Approximate values: calculated results with some random noise added.

Approximate hybrid DFT (HSE06) predicts the E_b for E_F = E_v + E_g/2 (positive if bound) for the (Fe(i)–Al(Si)) defect complex in diamond cubic elemental silicon to be 0.15 eV.
Approximate r2SCAN+rVV10 with HSE06 band edges predicts the hole barrier height for single-layer MoTe2 supported on Au(100) (remark: this method failed a lab check: a barrier's change between two contacts, against spectra) to be about 0.1 eV.
For reference, the approximate hybrid DFT (HSE06) migration energy along [0 0 1] for migration of the Ge(Zr)–v(Zr) pair in monoclinic zirconium(IV) oxide (No. 14, -4 charge state) is 2.69 eV.
The approximate hybrid DFT (HSE06) number for the E_b for neutral defects (positive if bound) of the (Mg(Al)–Mg(Al)) defect complex in rhombohedral lanthanum aluminium oxide (remark: the host may rearrange around Mg_Al–Mg_Al(0)) is 0.44 eV.
Going by approximate hybrid DFT (HSE06), the metastable transition level ε(0/-) measured down from the CBM for the (H(i)–C(O)) defect complex in hafnium zirconate (No. 7, ordered alloy structure) should be 3.08 eV.
The entry for Al migration by the vacancy mechanism in SiC (F-43m, 3C, on Si's site, paired with a vacancy of Si, charge -2, unpaired electrons: 3) (remark: The lowest form has the vacancy as far from the guest as the definition allows, so they may repel, and be kept together only by the definition; If the spin changes on the way, to 1 unpaired electrons, the barrier in r2SCAN could be as low as 3.68 eV; If the spin changes on the way, to 1 unpaired electrons, the barrier in HSE06 could be as low as 3.61 eV) records the approximate DFT (r2SCAN) max. E_TS over solute jumps as about 2.83 eV.
If you need the segregation energy from bulk GaAs for interfacial N occupying As or P lattice sites in the In0.5Ga0.5P/GaAs(001) heterostructure (impurity sheet density 0.78×10¹⁴ cm⁻²), approximate DFT (r2SCAN) gives -0.25 eV.
For a system consisting of the (Sn(C)–Mg(C)) defect complex in diamond (carbon), the approximate DFT (r2SCAN) transition level ε(2+/+) measured from the VBM is -0.3 eV.
For a Σ13(320) grain boundary in molybdenum with sulfur replacing the host atoms at the expanded site and the compressed site, we find the approximate r2SCAN (Ansatz, relaxing) ΔE_seg per defect to be -1.87 eV.
If you need the migration barrier in all three dimensions for interstitial nitrogen (N(i)) diffusion in cuprite red copper oxide (No. 224, +1 charge state, unpaired electrons: 2), approximate DFT (r2SCAN) gives about 1.19 eV.
